# Estimates from a network trained on simulations for real and hypothetical materials (not calculations)

ML-r²SCAN gives Al1 Ba2 Cr3 S8 (space group R$\bar{3}$m, No. 166) a log moment slope with log volume of 0.3.
ML-r²SCAN+U gives NbCrFeMo3H2O14 (space group P2) a log moment slope with log volume of 0.1.
ML-r²SCAN+U predicts that mullite-type Bi$_{2}$Fe$_{2}$Ga$_{2}$O$_{9}$ has a log moment slope with log volume of 0.1.
ML-r²SCAN predicts that Mg5NiO6 (space group C2/c) has a log moment slope with log volume of 0.0.
ML-r²SCAN+U+rVV10 gives Br9 Hf1 Mn1 Sb1 (space group R$\bar{3}$, No. 148) a log moment slope with log volume of 0.0.
ML-r²SCAN gives Al3 Ti4 V1 (space group P4/mmm, No. 123) a log moment slope with log volume of 3.3.
ML-r²SCAN gives Co2 Fe1 Rh8 (space group Immm, No. 71) a log moment slope with log volume of 0.8.
ML-r²SCAN gives CuCeF6 (space group P-1) a log moment slope with log volume of 0.0.
ML-r²SCAN+U gives Ge3 Mn2 S8 (space group Pna2$_{1}$, No. 33) a log moment slope with log volume of 0.1.
ML-r²SCAN gives FeIr5Al6 (space group P4/nbm) a log moment slope with log volume of 6.7.
ML-r²SCAN predicts that Al2 Cu1 Ga1 Ti2 (space group P$\bar{6}$m2, No. 187) has a log moment slope with log volume of 3.5.
ML-r²SCAN gives Bi2 Mg1 O6 V1 (space group R3, No. 146) a log moment slope with log volume of 0.3.
ML-r²SCAN gives Al4 Au3 Ge6 Hg1 Ni18 (space group Fm$\bar{3}$m, No. 225) a log moment slope with log volume of 4.6.
ML-r²SCAN predicts that Ba1 N3 Ni1 (space group C2/m, No. 12) has a log moment slope with log volume of 0.8.
ML-r²SCAN predicts that Cr3 Cu3 In2 Sc2 (space group P4/mbm, No. 127) has a log moment slope with log volume of 0.7.
ML-r²SCAN gives Fe2CrTeO8 (space group Cmmm) a log moment slope with log volume of 0.2.
ML-r²SCAN predicts that Ca2Ir2Zn (space group Immm) has a log moment slope with log volume of 3.5.
ML-r²SCAN predicts that CoAlGe (space group P4/nmm) has a log moment slope with log volume of 3.1.
ML-r²SCAN+U predicts that MgGaMoO4 (space group Imma) has a log moment slope with log volume of 0.3.
ML-r²SCAN+rVV10 predicts that B2 Ca2 Fe1 Ir1 (space group P$\bar{4}$m2, No. 115) has a log moment slope with log volume of 0.8.
ML-r²SCAN gives Co1 Si3 Zr4 (space group P4/mmm, No. 123) a log moment slope with log volume of 1.9.
ML-r²SCAN predicts that Cs2 F6 Ru1 (space group P4$_{2}$/mnm, No. 136) has a log moment slope with log volume of 0.0.
ML-r²SCAN gives Co1 Ga3 Mn2 V12 (space group R3m, No. 160) a log moment slope with log volume of 4.2.
ML-r²SCAN gives La6CeAl18Mo3Os2 (space group R3m) a log moment slope with log volume of 3.3.